Machine-learning estimates for known or invented materials

Within an ML model of a learned potential, glassy Ta0.61Si0.39O1.177N0.752 is found to have a density (d) of 5.87 g/cc.
orthorhombic PtAuInTe3 (Cmcm, #63) was studied in ML-r2SCAN+rVV10, where its formation enthalpy equals -0.25 eV atom⁻¹.
Within ML-r2SCAN+rVV10 with HSE06 band edges, La(001) on top of Mg-terminated cubic perovskite-structured KMgF3(001) is found to have a Schottky barrier height for electrons of 2.41 eV.
Within ML-HSE, rhombohedral BeB12C2 (R-3m, #166) is found to have a predicted energy gap of 2.11 eV.
rhombohedral manganese(II) nitride (R-3c, #167) was studied in ML-r²SCAN, where its bulk modulus B0 equals 128 GPa.
the (001) orthorhombic Ge2Ni2Ga surface (Immm, #71) was studied in ML-r²SCAN, where its workfunction equals 4.65 eV.
glassy (La2O3)0.284(ZrO2)0.507(Al2O3)0.209 was studied in ML-r2SCAN+rVV10 (remark: a learned potential made the glass), where its formation energy relative to the pure elements equals -3.60 eV atom⁻¹.
Within ML-r²SCAN, tetragonal BaCaH2Cl2 (P4mm, #99) is found to have a mh* of 1.97 m0.